These calculated values have been blurred a little, so none is exact

Task: estimate the approximate DFT-HSE06 result for a substitutional As impurity at the Si site adjacent to a substitutional As impurity at the Si site in low quartz (silica) (remark: the host may rearrange around As_Si–As_Si(0)).
Answer: complex binding energy (positive if bound) for E_F at midgap 1.08 eV

Q: What does approximate DFT-HSE06 give for a substitutional Si impurity at the Ge site adjacent to the Ge vacancy in argutite (germania) (remark: Si_Ge–v_Ge can rearrange into a lower defect; v_Ge can rearrange into a lower defect)?
A: The complex binding energy (positive if bound) for (Si_Ge–V_Ge)²⁻ from Si_Ge⁰ + V_Ge²⁻ is 0.45 eV.